Estimated by a model fitted to DFT

| Crystal | Symmetry | System | Theory | Result |
|---|---|---|---|---|
| alpha-Al2O3 | R-3c, rhombohedral | (Mo_Al + Na_Al) complex | estimated HSE | binding energy (positive if they attract) (Fermi level at the conduction band's bottom) -1.12 eV |
| diamond cubic Si | Fd-3m, cubic | (Cu_i + O_i) complex | ML-estimated HSE | binding energy (positive if they attract) (Cu_i(+1) + O_i(0) → Cu_i–O_i(+1)) 0.28 eV |
| zincblende ZnTe | - | (Si_Zn + Ta_Zn) complex | surrogate HSE | binding energy (positive if they attract) (Si_Zn(0) + Ta_Zn(0) → Si_Zn–Ta_Zn(0)) 0.36 eV |
| zincblende ZnSe | - | (Ca_Zn + Li_i) complex | ML-HSE | binding energy (positive if they attract) (Fermi level at the valence band's top) 0.12 eV |
| zincblende GaP | - | (Cl_P + Ti_Ga) complex | ML-estimated HSE | binding energy (positive if they attract) (Fermi level at the valence band's top) -0.5 eV |
| β-Si3N4 | - | (P_N + Ta_Si) complex | surrogate HSE | binding energy (positive if they attract) (between neutral defects) 0.46 eV |
| zincblende CdTe | - | (Cl_Te + Cu_Cd) complex | surrogate HSE | binding energy (positive if they attract) (Cl_Te(+1) + Cu_Cd(-1) → Cl_Te–Cu_Cd(0)) 0.51 eV |
| diamond-cubic Ge | - | (As_Ge + Li_i) complex | estimated HSE | binding energy (positive if they attract) (As_Ge(+1) + Li_i(+1) → As_Ge–Li_i(+2)) -0.33 eV |
| hexagonal GaN | - | (Li_Ga + Va_Ga) complex | ML-predicted HSE | binding energy (positive if they attract) (Li_Ga(-2) + v_Ga(-2) → Li_Ga–v_Ga(-4)) -1.28 eV |
| 4H-SiC | - | (Cd_C + Pd_C) complex | ML-estimated HSE | binding energy (positive if they attract) (Cd_C(0) + Pd_C(+1) → Cd_C–Pd_C(+1)) 1.5 eV |
| zinc-blende SiGe | F-43m | S on Si's site next to a vacancy of Ge, an ordered alloy | ML-HSE | binding energy (positive if they attract) (S_Si(+1) + v_Ge(-1) → S_Si–v_Ge(0)) 2.39 eV |
| CuAu-I ordered InGaAs2 | P-4m2, tetragonal | (Hf_Ga + Ni_i) complex, long-range-ordered alloy | ML-predicted HSE | binding energy (positive if they attract) (Hf_Ga(+1) + Ni_i(0) → Hf_Ga–Ni_i(+1)) 0.15 eV |
| tetragonal SrTiO3 | I4/mcm | Se on O's site next to interstitial Co | ML-predicted HSE | binding energy (positive if they attract) (Se_O(+2) + Co_i(+2) → Se_O–Co_i(+4)) 0.02 eV |
| beta-Ga2O3 | C2/m | Ti on Ga's site next to interstitial Mn | estimated HSE | binding energy (positive if they attract) (between neutral defects) 0.2 eV |
| m-ZrO2 | - | (Al_Zr + O_i) complex | estimated HSE | binding energy (positive if they attract) (Al_Zr(-1) + O_i(-2) → Al_Zr–O_i(-3)) 0.05 eV |
| wurtzite ZnO | P63mc | Al on Zn's site next to Zr on Zn's site | ML-predicted HSE | binding energy (positive if they attract) (Al_Zn(+1) + Zr_Zn(+2) → Al_Zn–Zr_Zn(+3)) -0.87 eV |